# Approximate values from a learned model for known or invented materials

## Ca₂Pt₃Sb₄ in #139
ML-r2SCAN results
estimated band gap: 0.00 eV

## Ru (elemental ruthenium) in #194, dilute Sr solute
ML-r2SCAN results
E_sol relative to the pure solute element: 4.82 eV

## BaSn(AsO4)2 in C2/m
ML-r2SCAN results
hole mass: 2.72 m₀

## BeGa₂Ge₂Te₄As₆ in #14
ML-HSE06 results
estimated band gap: 1.15 eV

## MnH₂ (manganese(II) hydride) in #180, B_H
ML-r²SCAN with HSE06 band edges results
remark: further charges may be stable
E(0/−1) - E_VBM: 1.49 eV

## glassy B₉Fe₇₄Mo₁₇
ML-r2SCAN results
remark: a learned potential made the glass
mass per unit volume: 8.09 g/cm³

## SrSiO3 in C2/c, Li on Sr's site
ML-r²SCAN with HSE06 band edges results
remark: further charges may be stable
E(0/−1) - E_VBM: 1.86 eV

## Er₃BS₂NO₂ in #9, T/K = 300
ML-r2SCAN results
lattice thermal conductivity κ_pure of isotopically pure material: 3.7 W/m·K

## amorphous Ge50Ta31Al19 oxide
ML-r²SCAN with HSE06's shift results
remark: a learned potential made the glass; this method failed a lab check
estimated E_Tauc: 5.01 eV

## SeAlAu in P-1
ML-r²SCAN+rVV10 results
ΔHf: -0.55 eV per atom

## PdSn on Si(110)
ML-r²SCAN with HSE06 band edges results
remark: this method failed a lab check
Schottky barrier height for electrons: 0.63 eV

## Nb₂PdTe₄ in #12
ML-r2SCAN results
ΔHf: -0.47 eV per atom

## Zr₀.₇₈Al₀.₁₈Ta₀.₀₄O₁.₉₃ glass
ML-r²SCAN+rVV10 results
remark: a learned potential made the glass
ΔEf: -3.57 eV per atom

## Cs₂BeF₄ (caesium tetrafluoroberyllate) in #62, (011)-oriented surface
an ML model of the study of adsorption in HSE06+D4 (starting from r²SCAN's structures) results
ΔE_ads of O (HSE06-D4): 3.08 eV

## In₂Nb₂O₇ in #1
ML-r²SCAN+U results
ΔHf: -2.43 eV per atom

## amorphous S54Al46 oxynitride with 23% N
an ML model of a learned potential results
density (d): 3.02 g/cm³